Estimates for ideal, clean interfaces

1. Pnma Cs2S(100) on Cmcm MgTi2O5(110): ML-predicted r2SCAN+rVV10 work of separation 0.5 J/m²
2. NbC(100) (Fm$\bar{3}$m)/Cu$_{2}$HgSiS$_{4}$(110) (Pmn2$_{1}$) interface: ML-predicted r2SCAN+rVV10 (remark: this method failed a lab check: work of separation) work of separation 0.7 J/m²
3. MgAu(110) (Pm$\bar{3}$m)/LaScO$_{3}$(100) (Pnma) interface: ML-predicted r2SCAN+rVV10 (remark: this method failed a lab check: work of separation) work of separation 1.3 J/m²
4. P63/mmc Ti(0001) on P4/nmm PbBrF(001): ML-predicted r2SCAN+rVV10 (remark: this method failed a lab check: work of separation) work of separation 1.4 J/m²
5. TbZn(110) (Pm$\bar{3}$m)/SnTe(110) (Fm$\bar{3}$m) interface: ML-predicted r2SCAN+rVV10 (remark: this method failed a lab check: work of separation) work of separation 1.6 J/m²
6. Cu$_{2}$S(101) (P4$_{3}$2$_{1}$2)/MgGeP$_{2}$(001) (I$\bar{4}$2d) interface: ML-predicted r2SCAN+rVV10 work of separation 0.9 J/m²
7. ZrSi$_{2}$(001) (Cmcm)/PbSe(110) (Fm$\bar{3}$m) interface: ML-predicted r2SCAN+rVV10 (remark: this method failed a lab check: work of separation) work of separation 1 J/m²
8. YRh$_{2}$(111) (Fd$\bar{3}$m)/NbIr$_{3}$(111) (Pm$\bar{3}$m) interface: ML-predicted r2SCAN+rVV10 work of separation 4.3 J/m²
9. Cr$_{2}$AlC(10$\bar{1}$0) (P6$_{3}$/mmc)/PtSb(10$\bar{1}$0) (P6$_{3}$/mmc) interface: ML-predicted r2SCAN+rVV10 work of separation 1.5 J/m²
10. I4/m Zr5Te4(110) on I4/mmm Sr2ZnN2(001): ML-predicted r2SCAN+rVV10 (remark: this method failed a lab check: work of separation) work of separation 1.2 J/m²
11. Fm-3m NbC(100) on C2/m Pt3Si(10-1): ML-predicted r2SCAN+rVV10 work of separation 2.3 J/m²
12. WSi$_{2}$(110) (I4/mmm)/Sr$_{3}$As$_{4}$(010) (Fdd2) interface: ML-predicted r2SCAN+rVV10 (remark: this method failed a lab check: work of separation) work of separation 1.5 J/m²